# Learned estimates of DFT results for known or invented materials

Mo, isolated Sn impurity | ML-r2SCAN | heat of solution from its element: 0.6 eV